Estimates from a network trained on simulations for materials that may not exist.

According to ML-r²SCAN, Hf4Ni2Ga5 [P2/m] has a daylight through a 10 nm film of 22 %. According to ML-r²SCAN, ScZrGe [Cmmm] has a daylight through a 10 nm film of 27 %. At the ML-r²SCAN level, CaSc2Zr3N6 [C2/m] shows a daylight through a 10 nm film of 91 %. At the ML-r²SCAN level, La3V3Ge2 [Cmcm] shows a daylight through a 10 nm film of 23 %. According to ML-r²SCAN, RePt [R-3m] has a daylight through a 10 nm film of 13 %. At the ML-r²SCAN level, Ba2Zn4Ga3Bi [P-4m2] shows a daylight through a 10 nm film of 21 %. According to ML-r²SCAN, Zn5Fe3SiGe [C2/m] has a daylight through a 10 nm film of 18 %. According to ML-r²SCAN, ZrAg6Ni [Amm2] has a daylight through a 10 nm film of 22 %. According to ML-r²SCAN, Pt7Zn2Sb [I4/mmm] has a daylight through a 10 nm film of 18 %. According to ML-r²SCAN, Ba2InSn2 [C2/m] has a daylight through a 10 nm film of 23 %. At the ML-r²SCAN level, Ti3Ni5P4 [Pm] shows a daylight through a 10 nm film of 22 %. According to ML-r²SCAN, InSeSn5 [P4/mmm] has a daylight through a 10 nm film of 14 %. At the ML-r²SCAN level, LaAu8Al4 [I4/mmm] shows a daylight through a 10 nm film of 26 %. At the ML-r2SCAN+rVV10 level, Zn15Al [P-6m2] shows a daylight through a 10 nm film of 7.0 %. At the ML-r²SCAN level, MnOsRhSb [F-43m] shows a daylight through a 10 nm film of 25 %. According to ML-r²SCAN, ZnFe2Au6 [C2/m] has a daylight through a 10 nm film of 28 %. According to ML-r²SCAN, Au6Ge2Sb [C2/m] has a daylight through a 10 nm film of 19 %. At the ML-r2SCAN+rVV10 level, SmZrP [I4/mmm] shows a daylight through a 10 nm film of 32 %. According to ML-r²SCAN, Sc2ZrRu3 [Cmmm] has a daylight through a 10 nm film of 26 %. At the ML-r²SCAN level, SrSc(BTe3)2 [R-3] shows a daylight through a 10 nm film of 65 %. At the ML-r²SCAN level, ZnIn12Sn3 [P4/mmm] shows a daylight through a 10 nm film of 13 %. According to ML-r²SCAN, Mg2Co3P2 [R3m] has a daylight through a 10 nm film of 29 %. At the ML-r2SCAN+rVV10 level, ordered Hf0.5Ti0.5N [P4/mmm] shows a daylight through a 10 nm film of 70 %. At the ML-r²SCAN level, Ca2Pt4AlAs3 [P-4m2] shows a daylight through a 10 nm film of 40 %.